A fitted model's guesses

Calculations on a-Hf4B55P11S30 with ML-r2SCAN+rVV10 (remark: a learned potential made the glass) yield a formation energy of -0.33 eV/atom.